# Neural-network predictions for materials that may not exist (not simulated directly)

With ML-r²SCAN, we obtain for monoclinic Ag₇Ga₂Al₂ [C2/m] a permittivity at 633 nm (ε2) of 20.0.
With ML-r²SCAN, we obtain for tetragonal Tm₂Pt₉Si [P4/mmm] a permittivity at 633 nm (ε2) of 25.7.
Calculations on orthorhombic Sc₂HfPtIr₂Zn₃ [Amm2] with ML-r²SCAN yield a permittivity at 633 nm (ε2) of 17.4.
Calculations on tetragonal Ag₉Ni₂Au [P4/mmm] with ML-r²SCAN yield a permittivity at 633 nm (ε2) of 11.8.
With ML-r²SCAN, we obtain for tetragonal Y₃Zr₃FeSn₂ [P4/mmm] a permittivity at 633 nm (ε2) of 16.0.
Calculations on tetragonal UOs₂Si₂ [I4/mmm] with ML-r²SCAN yield a permittivity at 633 nm (ε2) of 16.5.
With ML-r²SCAN, we obtain for orthorhombic ErSi (erbium monosilicide) [Immm] a permittivity at 633 nm (ε2) of 14.6.
With ML-r²SCAN, we obtain for tetragonal LiLa₂Rh₄As₃ [P4̄m2] a permittivity at 633 nm (ε2) of 17.6.
Calculations on hexagonal Na₂VCd₁₁Ga [P6̄c2] with ML-r²SCAN yield a permittivity at 633 nm (ε2) of 26.4.
With ML-r²SCAN, we obtain for cubic ZrTiMoAl [F4̄3m] a permittivity at 633 nm (ε2) of 22.7.
Calculations on rhombohedral YSc₂MgCu₄ [R3̄m] with ML-r²SCAN yield a permittivity at 633 nm (ε2) of 9.4.
With ML-r²SCAN, we obtain for tetragonal Sr₄Sb₂N [I4/mmm] a permittivity at 633 nm (ε2) of 0.4.
With ML-r²SCAN, we obtain for monoclinic Al₆Ti₅O [C2/m] a permittivity at 633 nm (ε2) of 21.6.
With ML-r²SCAN, we obtain for La3Mg7Ta2Ni27Ru3 [P3m1] a permittivity at 633 nm (ε2) of 24.0.
With ML-r²SCAN, we obtain for tetragonal Nb₂NiPtRh₂Al₂ [P4̄m2] a permittivity at 633 nm (ε2) of 18.8.
Calculations on orthorhombic YHo₂Al [Immm] with ML-r²SCAN yield a permittivity at 633 nm (ε2) of 19.6.